Machine-learning estimates, not calculations

compound, method, remark, work of separation [J/m²]
C2/m CuAl(11-2) on I41/amd HfSiO4(101), ML-r2SCAN+rVV10, this method failed a lab check: work of separation, 1.3
A15 Nb₃Te(111) on a rhombohedral MgPSe₃(0001) substrate, ML-r2SCAN+rVV10, this method failed a lab check: work of separation, 2.1
tetragonal Zr₃Si(100) on a tetragonal ZrH₂(101) substrate, ML-r2SCAN+rVV10, -, 2.6
hexagonal Zr(0001) on a trigonal La₂O₂Se(0001) substrate, ML-r2SCAN+rVV10, this method failed a lab check: work of separation, 1.7
antiperovskite Ti₃AlN(111) on a cubic SrS(100) substrate, ML-r2SCAN+rVV10, this method failed a lab check: work of separation, 1
L12 VIr₃(111) on a cubic Ir(110) substrate, ML-r2SCAN+rVV10, -, 5.2
Fd-3m TiW(110) [bcc (110)] on I-42d AgGaTe2(101), ML-r2SCAN+rVV10, this method failed a lab check: work of separation, 2.3
cubic Xe(111) on an orthorhombic GeS(100) substrate, ML-r2SCAN+rVV10, -, 0.2
orthorhombic CoB(001) on a hexagonal Ti₂GaC(0001) substrate, ML-r2SCAN+rVV10, -, 6
orthorhombic ScGe(001) on a tetragonal LaCuOSe(101) substrate, ML-r2SCAN+rVV10, this method failed a lab check: work of separation, 1.8
Ni(001) deposited on fluorite-type BaF₂(111), ML-r2SCAN+rVV10, this method failed a lab check: a work of adhesion's change between two substrates, 0.7
hcp Os(101̄0) on a tetragonal Ta₂B(211) substrate, ML-r2SCAN+rVV10, -, 6.2